Approximate values: calculated results with some random noise added.

With exchange and correlation described by approximate r2SCAN (Ansatz, on a learned potential's structure, mesh ang: 32), the segregation energy per defect for a Σ11(332) grain boundary in Rh with C in hole 1, in a 2-fold cell is about -0.2 eV.
Approximate HSE06 hybrid DFT predicts the binding energy (positive if they attract) (Fermi level at the conduction band's bottom) for the iron–fluorine complex (Fe_Ga–F_O) in beta-Ga₂O₃ (C2/m) to be about 0.19 eV.
Result for interstitial Li at the Ge/Si(110) interface (0.8 x 10^14 cm^-2), approximate r2SCAN meta-GGA level, segregation energy (from the interior of Ge): about 0.02 eV.
With the approximate r2SCAN+rVV10 with HSE06 band edges functional, the valence offset (film less substrate) for the cubic GaP(100)/tetragonal Sr₂ZnN₂(001) interface works out to -0.11 eV.
The approximate r2SCAN meta-GGA functional places the energy relative to the main interface site (in place of Ge, in the second atomic layer of Si0.5Ge0.5) for sulfur occupying Ge or Si lattice sites at the interface of Si₀.₅Ge₀.₅ on (110)-oriented silicon (1.19 x 10^14 cm^-2) (remark: the alloy is an ordered stand-in) at about 0.04 eV.
